Estimates, from a fitted model

Columns: ML-estimated Young's modulus E [gigapascals]; ML-estimated linear thermal expansion coefficient [10⁻⁶/K]; ML-estimated Debye θ [K]
Ti0.75Zr0.25C0.98, 429, 8.0, 840
Ti0.81Al0.19N, 456, 9.4, 880
Zn0.4Ag0.6C0.91, 78, 12.6, 271
Na2SiI6O18, 46.0, 28.4, 255
Nb2AsB0.19C0.81, 295, 7.9, 498
CuH5N6Se, 22.0, 26.3, 276
V2PtO7, 90, 9.0, 351
PdZr2N, 190, 8.2, 318
TaC0.873N0.097, 495, 6.7, 550
VTiTaZrHfC5, 437, 7.5, 602
Li2Te0.99Se0.01, 45.6, 26.9, 285
Zr3NdCsS8, 56, 12.1, 241
Ta0.4Sc0.6C0.98, 376, 7.6, 624
Pt0.9Mg0.1, 213, 9.4, 258
P21/c AlK2As2, 26.8, 27.0, 206
Er5Si3, 137, 11.2, 304